Surrogate-model predictions

surrogate r²SCAN+rVV10 gives YVO4(100) covered by La(001) (remark: this method failed a lab check: a work of adhesion's change between two substrates) an ideal work of separation (W_sep) of 1.64 J/m².
surrogate r²SCAN+rVV10 predicts that LiTl(110) [Pm-3m] deposited on ScAl3(110) [Pm-3m] has a separation work of 1.51 J/m².
surrogate r²SCAN+rVV10 gives Bi2Se3(0001) [R-3m] deposited on K2HgO2(110) [I4/mmm] a separation work of 0.28 J/m².
surrogate r²SCAN+rVV10 predicts that Mo5Ge3(101) [I4/mcm] deposited on LuMg(110) [Pm-3m] has a separation work of 3.13 J/m².
surrogate r²SCAN+rVV10 predicts that TiGe2(111) [Fddd] deposited on SrTiO3(100) [Pm-3m] (remark: this method failed a lab check: work of separation) has a separation work of 0.87 J/m².
surrogate r²SCAN+rVV10 gives SiTe2(0001) [P-3m1] deposited on Au(111) [Fm-3m] a separation work of 1.04 J/m².
surrogate r²SCAN+rVV10 predicts that P-3m1 Sc2C(0001) on R-3c AlF3(0001) (remark: this method failed a lab check: work of separation) has a separation work of 1.86 J/m².
surrogate r²SCAN+rVV10 gives ZnF2(110) [P4_2/mnm] deposited on YNiSb(110) [F-43m] a separation work of 1.15 J/m².
surrogate r²SCAN+rVV10 gives Pm-3m ScAl3(100) on Pm-3m YPt3(111) a separation work of 3.68 J/m².
surrogate r²SCAN+rVV10 predicts that Pm-3m LiTl(100) on Pm-3m YPt3(100) has a separation work of 3.18 J/m².
surrogate r²SCAN+rVV10 predicts that Ag(100) [Fm-3m] deposited on Bi2Se3(0001) [R-3m] (remark: this method failed a lab check: work of separation) has a separation work of 0.79 J/m².
surrogate r²SCAN+rVV10 predicts that Pd(111) [Fm-3m] deposited on Zr(10-10) [P6_3/mmc] has a separation work of 5.05 J/m².
surrogate r²SCAN+rVV10 predicts that MnIr(112) [P4/mmm] deposited on La2Zr2O7(110) [Fd-3m] (remark: this method failed a lab check: work of separation) has a separation work of 1.27 J/m².
surrogate r²SCAN+rVV10 gives Ti-ended Ti5Si3(0001) covered by Cu3Au(111) (remark: this method has passed no lab check, and failed one on pairs that react) an ideal work of separation (W_sep) of 3.72 J/m².
surrogate r²SCAN+rVV10 predicts that Pm-3m Pd3Sn(100) on P63/mmc Mg(0001) has a separation work of 3.44 J/m².
surrogate r²SCAN+rVV10 gives P6/mmm YB2(10-11) on Pm-3m Na3OCl(100) (remark: this method failed a lab check: work of separation) a separation work of 1.31 J/m².
surrogate r²SCAN+rVV10 gives Pnma Ir3Si4(100) on P63/mmc Hf(10-10) a separation work of 4.41 J/m².
surrogate r²SCAN+rVV10 gives Re-ended ReB2(0001) covered by Os(0001) (remark: this method has passed no lab check, and failed one on pairs that react) an ideal work of separation (W_sep) of 6.7 J/m².
surrogate r²SCAN+rVV10 gives LaP(100) [Fm-3m] deposited on HoN(100) [Fm-3m] a separation work of 0.83 J/m².
surrogate r²SCAN+rVV10 gives Cu3Au(100) [Pm-3m] deposited on Ac(110) [Fm-3m] a separation work of 2.52 J/m².
surrogate r²SCAN+rVV10 gives V3B4(112) [Immm] deposited on RuAl2(001) [Fddd] (remark: this method failed a lab check: work of separation) a separation work of 3.73 J/m².
surrogate r²SCAN+rVV10 gives ScSe(100) [Fm-3m] deposited on ZnGeP2(110) [I-42d] (remark: this method failed a lab check: work of separation) a separation work of 1.28 J/m².
surrogate r²SCAN+rVV10 predicts that Rb2PtCl6(111) [Fm-3m] deposited on InSe(0001) [P6_3/mmc] has a separation work of 0.23 J/m².
surrogate r²SCAN+rVV10 gives P63/mmc LiO(10-10) on P21/c NdSe2(100) a separation work of 0.67 J/m².